Task: estimate the ML-r²SCAN shifted to the HSE06 gap result for Al4ZnCd3Co4O16 (Imma, #74).
Answer: direct-transition absorption coefficient α(589 nm) 0.0 per μm